Rough figures, taken from calculations and perturbed at random

approximate DFT (r2SCAN) gives Cl_{i} migration in 3C-silicon carbide in #216 (singly positive) a migration barrier (in all three dimensions) of 1.6 eV.

approximate DFT (r2SCAN) gives Cl migration by the interstitial mechanism in BN in F-43m (zinc-blende, charge +1) a migration barrier (in all three dimensions) of 3.08 eV.

approximate hybrid DFT (HSE06) gives Ge migration by the interstitial mechanism in AlAs in F-43m (zinc-blende, charge 0) a migration barrier (in all three dimensions) of 0.86 eV.

approximate DFT (r2SCAN) predicts that Ta migration by the interstitial mechanism in ZnO in P63mc (wurtzite, charge +3) (remark: In r2SCAN a form with the displaced host atom further from the guest, or the host further rearranged, lies up to 0.6 eV below the lowest compact form; In r2SCAN, at the highest saddle, a mostly filled level lies 0.18 eV above the host's conduction edge, so with that method's gap the defect may not hold this charge there) has a migration barrier (within the (0 0 1) plane) of 0.81 eV.